ML-DFT (r2SCAN) gives orthorhombic Zn2(TiO3)F2 [Pnma] (at 300 kelvin) a Λ_median of heat-carrying phonons of 16.5 nm. ML-DFT (r2SCAN) predicts that tetragonal Ba2SnO4 (dibarium stannate) [P4122] (at 300 kelvin) has a Λ_median of heat-carrying phonons of 31.2 nm. ML-DFT (r2SCAN) gives rhombohedral YbAlO3 (ytterbium orthoaluminate) [R-3c] (at 300 kelvin) a Λ_median of heat-carrying phonons of 29.8 nm. ML-DFT (r2SCAN) gives Y2SSeF2 [P63/m] (at 300 K) a Λ_median of heat-carrying phonons of 21.5 nm. ML-r2SCAN+U gives Sr4CoNbO8 [Cmmm] (at 300 K) a Λ_median of heat-carrying phonons of 46 nm. ML-DFT (r2SCAN) predicts that monoclinic MgTi2TeO6 [C2/c] (at 300 kelvin) has a Λ_median of heat-carrying phonons of 36 nm. ML-DFT (r2SCAN) predicts that orthorhombic Mg5Ga6O14 [Cmc21] (at 300 kelvin) has a Λ_median of heat-carrying phonons of 89 nm. ML-DFT (r2SCAN) gives YOS [Cmce] (at 300 K) a Λ_median of heat-carrying phonons of 16.1 nm. ML-DFT (r2SCAN) predicts that triclinic KRbInSbF8 [P-1] (at 300 kelvin) has a Λ_median of heat-carrying phonons of 4.4 nm. ML-DFT (r2SCAN) predicts that tetragonal MgCdZn2S4 [I-42m] (at 300 kelvin) has a Λ_median of heat-carrying phonons of 191 nm. ML-r2SCAN+rVV10 gives Sr2CaO3 [P-3m1] (at 300 K) a Λ_median of heat-carrying phonons of 32.4 nm. ML-r2SCAN+U gives orthorhombic Y2RhRuO7 [Imma] (at 300 kelvin) a Λ_median of heat-carrying phonons of 55 nm. ML-r2SCAN+rVV10 predicts that monoclinic SrAgBiSe3 [P21/m] (at 300 kelvin) has a Λ_median of heat-carrying phonons of 19.2 nm. ML-r2SCAN+U gives BiMg2V3O12 [C2/c] (at 300 K) a Λ_median of heat-carrying phonons of 24.5 nm. ML-DFT (r2SCAN) gives hexagonal Ga4TiGe2O9F6 [P63/mmc] (at 300 kelvin) a Λ_median of heat-carrying phonons of 56 nm. ML-DFT (r2SCAN) gives Y2Te3 [C2/m] (at 300 K) a Λ_median of heat-carrying phonons of 41 nm.